| crystal | space group | theory | electron effective mass in the ab plane [m0] |
|---|---|---|---|
| radium cobalt tantalum oxide (Ra₂CoTaO₆) | No. 139 | ML-r²SCAN+U | 6.5 |
| TlCsBa2Cl6 | R3 | ML-r²SCAN+rVV10 | 1.05 |
| O₈P₂Rb₂Th | No. 147 | ML-r2SCAN meta-GGA | 2.03 |
| lithium strontium niobium oxide (LiSr₃NbO₆) | No. 167 | ML-r2SCAN meta-GGA | 1.90 |
| titanium iridium holmium oxide (TiIr₂HoO₆) | No. 166 | ML-r²SCAN+U | 2.53 |
| Ba₃O₉Se₂ | No. 167 | ML-r2SCAN meta-GGA | 0.67 |
| cesium tantalum nitride (CsTaN₂) | No. 121 | ML-r2SCAN meta-GGA | 0.51 |
| Ba2SrAmGe2O9 | P-3m1 | ML-r2SCAN meta-GGA | 5.5 |
| AtCl₁₆Fr₈I₇Po₄ | No. 123 | ML-r²SCAN+rVV10 | 0.74 |
| C₂₁H₂₁ClSr | No. 146 | ML-r²SCAN+rVV10 | 3.8 |
| F₅HfIRb₂ | No. 107 | ML-r²SCAN+rVV10 | 2.07 |
| silver gallium chromium sulfide (Ag₂GaCrS₄) | No. 82 | ML-r2SCAN meta-GGA | 2.02 |
| Ca4SbBr5 | I41/amd | ML-r²SCAN+rVV10 | 0.56 |
| rubidium copper arsenide (Rb₄CuAs₂) | No. 166 | ML-r²SCAN+rVV10 | 0.44 |
| thallium calcium iodide (Tl₄CaI₆) | No. 128 | ML-r²SCAN+rVV10 | 0.47 |
| KMnP | P4/nmm | ML-r²SCAN+rVV10 | 1.18 |
| sodium palladium gallium oxide (Na₃PdGa₃O₈) | No. 166 | ML-r2SCAN meta-GGA | 0.85 |
| Ga₂GeTe | No. 122 | ML-r²SCAN+rVV10 | 0.060 |
| BrGd₄O₇Pr | No. 81 | ML-r2SCAN meta-GGA | 1.35 |
| GeSeTe | No. 142 | ML-r²SCAN+rVV10 | 0.58 |
| yttrium cesium zinc fluoride (YCsZnF₆) | No. 163 | ML-r2SCAN meta-GGA | 0.60 |
| cesium potassium zinc arsenide (CsKZn₂As₂) | No. 164 | ML-r²SCAN+rVV10 | 0.085 |
| InPSZn | No. 160 | ML-r2SCAN meta-GGA | 0.148 |